Approximate values from a learned model for real and hypothetical materials:

We ran ML-DFT (r2SCAN) on neutral V_Fe in Fe7Mn2 (P-3m1) (Fe-rich) and found that its defect formation energy is 1.51 eV.